| Compound | Symmetry | Case | Theory | Remark | (+1/0) donor level above the valence band [eV] |
|---|---|---|---|---|---|
| MgSnP2O7 | P-1 | Sm on Mg's site | ML-r2SCAN with HSE06 band edges | further charges may be stable; 4f levels left out | 3.39 |
| double perovskite lanthanum zinc titanate | - | F at the O position (F_O) | ML-r2SCAN with HSE06 band edges | further charges may be stable | 3.94 |
| Li3BS3 | Pnma | Au on B's site | ML-hybrid DFT (HSE06) | further charges may be stable | 0.77 |
| Ag2Mo2O7 | P-1 | Y on Ag's site | ML-hybrid DFT (HSE06) | further charges may be stable | 2.63 |
| lithium copper oxide LiCuO | I4/mmm | F at the O position (F_O) | ML-r2SCAN with HSE06 band edges | further charges may be stable | 1.02 |
| RbAsSe2 | Pbca | interstitial Rb | ML-hybrid DFT (HSE06) | further charges may be stable | 1.32 |
| barium yttrium sodium telluride BaYNaTe3 | Cmcm | Zr at the Y position (Zr_Y) | ML-r2SCAN+rVV10 with HSE06 band edges | further charges may be stable | 1.18 |
| yttrium lithium selenide YLiSe2 | P212121 | Co at the Y position (Co_Y) | ML-DD-RSH-CAM | further charges may be stable | 0.04 |
| lithium magnesium silicide Li2MgSi | P-43m | Rh at the Li position (Rh_Li) | ML-hybrid DFT (HSE06) | further charges may be stable | 0.11 |
| hafnium(IV) oxide | P3221 | As at the Hf position (As_Hf) | ML-hybrid DFT (HSE06) | further charges may be stable | 3.14 |
| Na3BP2 | P21/c | O at the P position (O_P) | ML-hybrid DFT (HSE06) | further charges may be stable | 1.88 |
| CuSr2O2Br | R-3m | F at the O position (F_O) | ML-hybrid DFT (HSE06) | further charges may be stable | 3.09 |
| scandium sesquioxide | C2/m | Al at the Sc position (Al_Sc) | ML-r2SCAN with HSE06 band edges | further charges may be stable | 0.56 |
| MgSe | P63mc | interstitial H | ML-hybrid DFT (HSE06) | further charges may be stable | 2.07 |
| C32H28F6N8O4Zn | P-1 | S at the F position (S_F) | ML-r2SCAN+rVV10 with HSE06 band edges | further charges may be stable | 1.74 |
| In2AsP | P-4m2 | F at the P position (F_P) | ML-r2SCAN+rVV10 with HSE06 band edges | further charges may be stable | 0.67 |
| calcium nitride fluoride | I41/amd | vacancy on the F sublattice (V_F) | ML-r2SCAN with HSE06 band edges | further charges may be stable | 1.34 |
| indium gallium phosphide InGaP2 | P-4m2 | antisite P on the In sublattice (P_In) | ML-r2SCAN with HSE06 band edges | further charges may be stable | 1.10 |
| NaCuTiS3 | Pnma | Mg on Cu's site | ML-r2SCAN with HSE06 band edges | further charges may be stable | 0.74 |
| molybdenum dinitride | Fd-3m | O at the N position (O_N) | ML-DD-RSH-CAM | further charges may be stable | 1.38 |
| tungsten molybdenum selenide WMoSe4 | P-6m2 | Ni at the W position (Ni_W) | ML-r2SCAN+rVV10 with HSE06 band edges | further charges may be stable | 0.22 |
| Be8SiC5 | I-4m2 | vacancy on the C sublattice (V_C) | ML-DD-RSH-CAM | further charges may be stable | 1.58 |
| Ba2CaAl2P4 | C2/m | Ho on Ca's site | ML-hybrid DFT (HSE06) | further charges may be stable; 4f levels left out | 1.00 |
| Cu2InAlS4 | I-4 | Co on Cu's site | ML-r2SCAN with HSE06 band edges | further charges may be stable | 1.29 |
| AgGaTeSe | Cc | Sm on Ag's site | ML-hybrid DFT (HSE06) | further charges may be stable; 4f levels left out | 1.19 |
| CaZnC2O6 | R-3 | S at the O position (S_O) | ML-r2SCAN with HSE06 band edges | further charges may be stable | 1.34 |
| scandium sesquiselenide | C2/m | Zr at the Sc position (Zr_Sc) | ML-hybrid DFT (HSE06) | further charges may be stable | 1.36 |
| mercury cadmium oxide HgCd2O3 | R-3m | Al at the Hg position (Al_Hg) | ML-DD-RSH-CAM | further charges may be stable | 1.90 |
| hafnium titanium oxide Hf2TiO6 | C2/m | H at an interstitial site (H_i) | ML-hybrid DFT (HSE06) | further charges may be stable | 3.73 |
| Ca2Mg2GeSi | P4mm | Si vacancy | ML-r2SCAN with HSE06 band edges | further charges may be stable | 0.44 |
| molybdic anhydride | P-1 | Si at the O position (Si_O) | ML-hybrid DFT (HSE06) | further charges may be stable | 2.90 |
| M-Ta3LiO8 | - | W at the Ta position (W_Ta) | ML-hybrid DFT (HSE06) | further charges may be stable | 3.83 |